Machine-learning estimates, not calculations

## monoclinic HfO2, nearest-neighbour pair of O at a site normally held by Hf and a single K atom replacing Hf
ML-estimated HSE06 results
remark: shallow levels aren't counted
(-1/-2) level measured from the valence band maximum: 2.02 eV

## bixbyite In2O3, Ga atom occupying an O site paired with interstitial Cl
ML-predicted HSE06 results
complex binding energy, Ga_O(+4) + Cl_i(+1) → Ga_O–Cl_i(+5): -0.76 eV

## 4H-SiC, C vacancy next to a Li atom at an interstitial site
ML-HSE06 results
binding energy (positive if they attract) (v_C(-1) + Li_i(+1) → v_C–Li_i(0)): 2.36 eV

## wurtzite GaN [P63mc], Lu on Ga's site next to interstitial H
estimated HSE06 results
remark: shallow levels aren't counted
energy of the +1/-1 transition above the valence band top: 2.8 eV

## MoS2 [P63/mmc], interstitial Ru diffusion, bulk 2H, charge 0
surrogate r2SCAN results
activation energy for migration: 1.33 eV

## α-quartz SiO2, interstitial Cr next to interstitial Cu
ML-predicted HSE06 results
remark: shallow levels aren't counted
+3/+2 level relative to the VBM: 1.59 eV

## θ-Al2O3, N_O-Ni_i pair
ML-predicted HSE06 results
binding energy (positive if they attract) (N_O(+1) + Ni_i(+2) → N_O–Ni_i(+3)): -0.1 eV

## zinc-blende InP [F-43m], Be occupying one In site and B on the In sublattice side by side
estimated HSE06 results
binding energy (positive if they attract) (B_In(0) + Be_In(-1) → B_In–Be_In(-1)): -0.16 eV

## monoclinic ZrO2 [P21/c], nearest-neighbor pair of interstitial Na and substitutional Sc on the Zr sublattice
estimated HSE06 results
remark: shallow levels aren't counted
transition level above valence band (+1/0): 0.4 eV

## germanium, P atom occupying a Ge site next to a Fe interstitial
ML-estimated HSE06 results
Fermi-level-dependent binding energy at the valence band's top: -0.27 eV

## zinc-blende ZnSe, F_Se-Te_Se pair
ML-HSE06 results
Fermi-level-dependent binding energy at the conduction band's bottom: 0.48 eV

## bixbyite Sc2O3, substitutional Cl on the O sublattice diffusing with a O vacancy carrying total charge +3
surrogate HSE06 results
migration barrier: 1.82 eV

## MgO [Fm-3m], nearest-neighbor pair of an extra, interstitial Cu atom and Li at a Mg site
estimated HSE06 results
remark: shallow levels aren't counted
charge transition level (0/-2) below the conduction band minimum: 0.2 eV

## HfZrO4 [Pc], Sc atom occupying a Hf site paired with Se replacing an O atom, an ordered alloy
surrogate HSE06 results
binding energy (positive if they attract) (Fermi level at mid-gap): 0.22 eV

## diamond, As on the C sublattice next to substitutional Ag on the C site
ML-predicted HSE06 results
binding energy associated with Ag_C(-1) + As_C(+1) → Ag_C–As_C(0): 2.93 eV

## Y3Al5O12, Ge on interstitial sites with charge +2, garnet
estimated r2SCAN results
hopping barrier for long-range diffusion: 0.99 eV